The numbers that follow are not calculations or measurements: all are machine-learned estimates of what the specified method would give. Some random noise has been added.

Evaluating the work of separation (relaxed, with the impurity staying on whichever surface gives the lower energy) for K(110) on Ta-ended tungsten carbide-type TaN(0001) with 6.7e14 atoms/cm² of O trapped beneath the film (remark: not checked against measurements) with ML-estimated r2SCAN gives about 1.0 J/m².
At the ML-estimated HSE06 level, the binding energy (neutral pair relative to its separate neutral parts, positive if bound) for the Al_i defect directly beside Bi substituting for C in 3C-SiC is -0.5 eV.
System: the nearest-neighbour configuration of a single F interstitial and an extra Ag atom between lattice sites in SiO2 (P3221) (remark: all defects neutral); functional: ML-estimated HSE06; defect-pair binding energy: 5.3 eV.
For the first-neighbour pair formed by a single O interstitial and substitutional Mn on the B site in BAs (remark: all defects neutral), the ML-estimated HSE06 defect-pair binding energy is 1.19 eV.
For reference, the ML-estimated r2SCAN relaxed work of separation (cost per unit area of detaching the film, with the impurity on the more favourable face) for the TiAl(101)-on-TaB(111) (CrB structure) interface carrying 9.2 atoms of P per square nanometre (remark: not checked against measurements) is 2.06 J/m2.
Here the pairing energy (isolated neutral defects minus neutral pair, positive if bound) for a pair of adjacent defects in Ge comprising F at an interstitial site and one Zr atom in place of a host Ge atom is given by ML-estimated HSE06 as about 2.1 eV.
For the pair binding energy (energy of the isolated neutral defects minus that of the neutral pair) for a defect pair in Si3N4 with the Au interstitial next to Nb on the Si sublattice, the ML-estimated HSE06 value is 3.4 eV.
For Sb(0001)/Ta-ended Ta2N(10-11) (ε-Fe2N structure) with 0.89 ML of S between film and substrate (remark: not checked against measurements), the work of separation at the ML-estimated r2SCAN level of theory is 0.0 J/m2.
The value we adopt for the ML-estimated r2SCAN solute segregation energy (energy with the dopant at its preferred interface site less that with it in the semiconductor) of a single Cu interstitial at the junction of ZrIr2 and Si(001) (remark: an idealized interface) is -1.2 eV.
As for Cu on the Ge sublattice directly beside Cr at a site normally held by Si in SiGe, ordered as zinc blende (the real alloy is random), the pair stabilization energy (energy saved by combining two neutral defects into a neutral complex) with ML-estimated HSE06 comes out at 0.38 eV.
The segregation energy (minimum dopant energy over interface sites minus its energy within the semiconductor) obtained with ML-estimated r2SCAN for a substitutional Be atom sitting between the Hf (hcp) film and the SiGe(001) surface (remark: an idealized interface) is -1.92 eV.
If you need the solute segregation energy (energy with the dopant at its preferred interface site less that with it in the semiconductor) for the N interstitial at the plane of contact between V3Ir and Si(001) (remark: an idealized interface), ML-estimated r2SCAN gives about -2.3 eV.
For substitutional Zn on the Si site located at the SiGe(001)/Y3Si5 boundary (remark: an idealized interface), we find the ML-estimated r2SCAN energy of segregation (dopant at the optimal interface site minus dopant in the semiconductor) to be about -1.5 eV.
Evaluating the separation energy per unit area (after relaxation, impurity kept on the side that minimizes the energy) for Au(111)/C49-type TiSi2(010) with Ti at a dose of 9.6e14 cm^-2 between film and substrate (remark: this method has passed no lab check, and failed one on pairs that react) with ML-estimated r2SCAN+rVV10 gives 3.80 J/m2.
ML-estimated r2SCAN puts the bulk-to-interface transfer energy (dopant energy at the best interface site minus that in the semiconductor) for an interstitial S atom at the Si(001) face beneath a layer of TiAl2 (remark: an idealized interface) at -2.32 eV.
In the ML-estimated HSE06 description of substitutional Pd on the Si site with Pd on a host lattice site as its nearest neighbour in Si, the complex binding energy (sum of the two neutral formation energies minus that of the neutral pair) is 0.80 eV.
Next is the Pt-on-Si substitution in the first coordination shell of an interstitial W atom in SiGe (F-43m), where ML-estimated HSE06 puts the association energy (energy released on pairing, with all species neutral) at 1.69 eV.
